Task: estimate the ML-r2SCAN result for the Zr-Rh-Pd compound ZrRhPd in Cm.
Answer: ⟨ε_2^inter⟩ (800–2500 nm) 28.7

Q: What does ML-r2SCAN give for Cu₃Zn₂AsO₆ in R3̄c?
A: The transverse wave speed c_T is 2.82 km s⁻¹.

Q: What does ML-r2SCAN give for Al₃Zn₂C (aluminum zinc carbide) in P4/mmm?
A: The crystal density is 4.47 g/cm^3.

Task: estimate the ML-r2SCAN result for Ca₂AlSbO₆ in R3.
Answer: c-axis hole mass m_h,c 2.69 m_0

Task: estimate the ML-r2SCAN result for CoNi₉Si₂ (cobalt nickel silicide) in P4/mmm.
Answer: interband imaginary permittivity ε″ at 3 eV 11.5

Q: What does ML-r2SCAN give for TlAg₃O₂ (thallium silver oxide) in Ibam?
A: The IR intensity summed over all modes is 2179 km/mol.

Q: What does ML-r2SCAN give for Zr₂CoC₂ (zirconium cobalt carbide) in I4/mmm?
A: The C12 is 127 GPa.

Task: estimate the ML-r2SCAN+rVV10 result for Ag₂HfGeO₅ in Pna2₁.
Answer: energy offset of the second conduction band from the first 1.02 eV

Q: What does ML-r2SCAN+U give for AmTl₆MnW₈O₃₂ in P1?
A: The magnetization M is 0.131 μB/atom.

Task: estimate the ML-r2SCAN+rVV10 result for Ti(SO₄)₂ in C2/m.
Answer: energy separation ΔE to the next valence band 0.022 eV

Q: What does ML-r2SCAN+rVV10 give for a-Si₉₃H₇ (2.199 g/cm3) (remark: a learned potential made the glass; the potential biases the coordination)?
A: The mean coordination number ⟨r⟩ is 4.0.

Task: estimate the ML-r2SCAN+rVV10 result for GeSF in C2/m.
Answer: Debye-averaged speed of sound 1.98 km s⁻¹